Q: What does ML-HSE06 + SOC give for ZnS0.375Se0.625/In0.4375Al0.5625As0.375P0.625 on Ge(001) (remark: this method failed a lab check)?
A: The electron barrier from the first layer into the second is 0.15 eV.

Task: estimate the ML-HSE06 + SOC result for the In0.375Ga0.625As0.75P0.25/In0.625Al0.375P heterojunction on a (001) In0.25Ga0.75As substrate (remark: this method failed a lab check).
Answer: electron barrier from the first layer into the second 0.58 eV

Q: What does ML-HSE06 + SOC give for the In0.4375Al0.4375Ga0.125As/In0.1875Al0.3125Ga0.5As heterojunction on a (110) InP substrate (remark: this method failed a lab check)?
A: The electron barrier from the first layer into the second is -0.11 eV.

Q: What does ML-HSE06 + SOC give for the Si0.9375Ge0.03125Sn0.03125/Si0.875Sn0.125 heterojunction on a (110) Ge substrate (remark: this method failed a lab check)?
A: The electron barrier from the first layer into the second is 0.07 eV.

Q: What does ML-HSE06 + SOC give for the Si0.5625Ge0.4375/In0.5625Al0.4375As0.375P0.625 heterojunction on a (110) GaAs substrate (remark: this method failed a lab check)?
A: The electron barrier from the first layer into the second is 0.28 eV.

Q: What does ML-HSE06 + SOC give for the Ge/AlSb heterojunction on a (001) In0.625Ga0.375P substrate (remark: this method failed a lab check)?
A: The electron barrier from the first layer into the second is 0.08 eV.

Q: What does ML-HSE06 + SOC give for the GaAs/Al0.875Ga0.125As0.625Sb0.375 heterojunction on a (001) In0.4375Al0.5625As substrate (remark: this method failed a lab check)?
A: The electron barrier from the first layer into the second is 0.58 eV.

Q: What does ML-HSE06 + SOC give for the ZnSe0.4375Te0.5625/In0.75Al0.25As0.5625P0.4375 heterojunction on a (110) InP substrate (remark: this method failed a lab check)?
A: The electron barrier from the first layer into the second is -0.52 eV.